Surrogate-model predictions

cassiterite (SnO2), Zn in place of one Sn atom next to an extra, interstitial Ni atom by ML-predicted HSE06 -> binding energy with pair and constituents neutral 5.1 eV
4H-SiC (space group P6$_{3}$mc), vanadium interstitial adjacent to substitutional F on the C site by surrogate HSE -> binding energy E$_{b}$ ((F$_{\mathrm{C}}$-vanadium$_{\mathrm{i}}$) (q = +4) formed from F$_{\mathrm{C}}$ (q = +2) + vanadium$_{\mathrm{i}}$ (q = +2), energy released on pairing) -0.59 eV
HfZrO4 (space group Pc), Zn on Zr's site next to a vacancy of O, an ordered alloy by surrogate HSE06 -> complex binding energy with E_F at the conduction band's bottom 0.55 eV
α-quartz SiO2, complex of substitutional Sc on the Si site and Hf occupying one Si site at nearest-neighbour separation by estimated HSE06 -> binding energy (positive if they attract) (Hf_Si(0) + Sc_Si(-1) → Hf_Si–Sc_Si(-1)) -0.19 eV
monoclinic ZrO2 (space group P21/c), interstitial O atom and Y substituting for Zr side by side by ML-estimated HSE06 -> binding energy (positive if they attract) (Y_Zr(0) + O_i(+2) → Y_Zr–O_i(+2)) 0.77 eV
wurtzite BeO (space group P63mc), one F atom in place of a host O atom and one As atom in place of a host O atom on neighbouring sites by estimated HSE06 -> complex binding energy for total charge +3 -0.75 eV
diamond cubic Si (space group Fd$\bar{3}$m, cubic), substitutional indium neighboring substitutional vanadium by ML-DFT-HSE06 -> binding energy (positive if they attract) (In_Si(-1) + vanadium_Si(+1) → In_Si–vanadium_Si(0)) 1.03 eV
zinc-blende BN, one K atom in place of a host B atom and substitutional S on the N site side by side by ML-HSE06 -> binding energy evaluated at mid-gap 1.86 eV
rock-salt MgO, complex of a single As atom replacing Mg and an extra F atom between lattice sites at nearest-neighbour separation by estimated HSE06 -> binding energy of the pair in charge state +2 1.9 eV
wurtzite GaN, interstitial N beside an extra, interstitial Be atom by ML-estimated HSE06 -> binding energy for Be_i(+2) + N_i(0) → Be_i–N_i(+2) 1.01 eV
C (space group Fd-3m), complex of substitutional B on the C sublattice and a V_C vacancy by ML-predicted HSE06 -> pair binding energy (B_C(-1) + v_C(0) → B_C–v_C(-1)) 2.33 eV
wurtzite AlN, As on N's site next to Na on Al's site by ML-estimated HSE06 -> binding energy evaluated at mid-gap 0.27 eV
wurtzite ZnO (space group P63mc), substitutional Li on the Zn sublattice paired with substitutional Mn on the Zn sublattice by surrogate HSE06 -> binding energy for Li_Zn(-1) + Mn_Zn(0) → Li_Zn–Mn_Zn(-1) 0.04 eV
HfO2 (space group Pca21), B atom occupying a Hf site next to a Fe_Hf substitution by estimated HSE06 -> pair binding energy (B_Hf(-1) + Fe_Hf(-2) → B_Hf–Fe_Hf(-3)) 0.06 eV
bixbyite In2O3 (space group Ia-3), complex of boron on the indium site and a carbon atom occupying an oxygen site by ML-estimated HSE06 -> association energy for B_In(0) + C_O(+4) → B_In–C_O(+4) 2.26 eV
theta-Al2O3 (space group C2/m), complex of P in place of one Al atom and a Mn_i interstitial by surrogate HSE06 -> binding energy evaluated at the valence band's top -2.42 eV
SiGe, ordered as zinc blende (the real alloy is random), Al_Ge-N_i complex by estimated HSE06 -> binding energy (positive if they attract) (Al_Ge(-1) + N_i(0) → Al_Ge–N_i(-1)) 0.45 eV
cubic Sc2O3 (space group Ia-3), Be at a Sc site next to an extra, interstitial H atom by estimated HSE06 -> pair binding energy (Be_Sc(0) + H_i(+1) → Be_Sc–H_i(+1)) 0.78 eV
zinc-blende GaAs, Sn_Ga-Na_i pair by ML-HSE06 -> pair binding energy at total charge 0 -0.03 eV
α-quartz GeO2 (space group P3121), Sn_Ge-Sn_Ge complex by ML-predicted HSE06 -> binding energy when E_F lies at the host's own trapped hole's level 0.09 eV
c-BAs, nearest-neighbor pair of substitutional Zn on the B sublattice and Mg at a B site by ML-predicted HSE06 -> energy gain upon Mg_B(-1) + Zn_B(+1) → Mg_B–Zn_B(0) 0.48 eV
rutile TiO2 (space group P42/mnm), Te on O's site next to W on Ti's site by ML-HSE06 -> binding energy of the +2 complex 0.2 eV
alpha-Ge, single Sb atom replacing Ge adjacent to the Cr interstitial by ML-estimated HSE06 -> binding energy when E_F lies at the conduction band's bottom 0.15 eV
zinc-blende ZnSe, one Fe atom in place of a host Zn atom immediately neighbouring a single Fe interstitial by ML-HSE06 -> binding energy (positive if they attract) (Fe_Zn(0) + Fe_i(+2) → Fe_Zn–Fe_i(+2)) 0.4 eV